| Compound | Symmetry | Case | Functional | Remark | Result |
|---|---|---|---|---|---|
| SnF$_{3}$ (111) on top of InP (100), lattice match 2 | - | - | ML-r2SCAN+rVV10 with HSE06 band edges | - | VBO (film relative to the substrate) -2.14 eV |
| CrAg$_{4}$ intermetallic | #87 | - | ML-PBEsol | - | bulk resistivity at room temperature 6.4 μΩ-cm |
| two-layer Mo$_{2}$NbSe$_{2}$ | - | - | ML-r2SCAN+rVV10 | this method failed a lab check | work of separation W$_{sep}$ 0.404 J m⁻² |
| Al$_{4}$As$_{3}$N | #215 | Al-site Si | ML-r2SCAN with HSE06 band edges | further charges may be stable | ε(+1/0) − E$_{v}$ 0.91 eV |
| LaGa$_{2}$ (0001)/Ge$_{4}$As$_{2}$Te$_{7}$ (0001) contact | - | - | ML-r2SCAN+rVV10 with HSE06 band edges | this method failed a lab check | n-type SBH -0.12 eV |
| Ba$_{3}$SrIrO$_{6}$ (barium strontium iridium oxide) | #167 | - | ML-r2SCAN | - | static ε$_{r}$ 16.0 |
| AlSi$_{3}$N$_{5}$ (10-10) surface | #173 | from the bulk band edges | ML-r2SCAN | - | IP 6.15 eV |
| BaZnSi | P63/mmc | (10-11) surface | ML-r2SCAN | - | work function Φ 2.52 eV |
| Pd$_{3}$PtTe$_{4}$ (palladium platinum telluride) | #164 | (01-14) surface | ML-r2SCAN | - | surface energy γ 0.41 J m⁻² |
| SrMg$_{2}$Mo$_{3}$Pt$_{3}$O$_{18}$ (100) surface | #2 | - | ML-r2SCAN | - | IP 6.44 eV |
| Cd$_{4}$TeS$_{3}$ | #156 | - | ML-r2SCAN | - | compression modulus 54 GPa |
| MoPt$_{2}$Si$_{3}$/diamond (001) | - | - | ML-r2SCAN with HSE06 band edges | this method failed a lab check | n-type SBH 4.62 eV |